Learned estimates of DFT results.

When a neutral O-site vacancy (V<sub>O</sub>) in Cr<sub>7</sub>Ni<sub>3</sub>O<sub>20</sub> (Cmmm) (O-rich conditions) is calculated with ML-r²SCAN, the defect formation energy is 1.97 eV. We ran ML-r²SCAN on ordered AgGaTe<sub>0.5</sub>S<sub>1.5</sub> (C2) and found that its static permittivity is 10.1. We ran ML-HSE06 + spin-orbit coupling on the ZnSe–MgSe heterointerface on a (001) InP substrate (remark: this method failed a lab check) and found that its electron barrier from the first layer into the second is 0.53 eV. When Ga<sub>2</sub>Mg<sub>3</sub>Ge<sub>3</sub>(111) (Pnma) is calculated with ML-r²SCAN, the surface energy is 0.67 J/m2. We ran ML-r²SCAN on crystalline W3ScN4 on amorphous ZrO2 (remark: a learned potential made the glass) and found that its unrelaxed work of separation is 2.54 J/m². We ran ML-HSE on C24F44N2O4 (P-1) and found that its predicted band gap is 4.25 eV. When In0.375Ga0.625As/MgS on Si0.5Ge0.5(001) is calculated with ML-HSE06 + spin-orbit coupling (remark: this method failed a lab check), the hole barrier from the first layer into the second is 2.54 eV. We ran ML-PBE0 on Se2Cl2 (C2) and found that its energy of formation is -0.27 eV/atom. When melt-quenched amorphous Ge<sub>0.41</sub>Te<sub>0.28</sub>Hf<sub>0.2</sub>Se<sub>0.11</sub> is calculated with ML-r²SCAN (remark: a learned potential made the glass), the static dielectric constant is 23.0. We ran ML-r2SCANh on TlNaS<sub>2</sub> (Pna2<sub>1</sub>) (remark: without LO-TO splitting) and found that its top optical phonon is 313 cm-1. When CaSi in contact with CdS (0001) is calculated with ML-r²SCAN, the interface energy is -1.99 J/m². When P4/nmm AcOCl(001) on Pm-3m Ca3SnO(110) is calculated with ML-r2SCAN+rVV10 with HSE06 band edges, the valence offset (film less substrate) is -5.71 eV. We ran ML-r2SCAN with HSE06 band edges on VH<sub>2</sub> in contact with ZnTe (110) (remark: this method failed a lab check) and found that its electron barrier is 1.01 eV. We ran ML-r²SCAN on potassium dichromate (P-1) and found that its static permittivity is 6.40. We ran ML-r2SCAN+U on Fe<sub>2</sub>SeOF<sub>2</sub> (P2/m) and found that its hole mass is 1.07 m_e. We ran ML-r2SCAN+rVV10 on In<sub>2</sub>BaTe<sub>4</sub> (I422) and found that its energy of formation is -0.95 eV/atom.